Surrogate-model predictions

ML-estimated r2SCAN+rVV10 gives a HoRh (111)/CuAl2 (110) stack an ideal work of separation of 3.87 J/m2.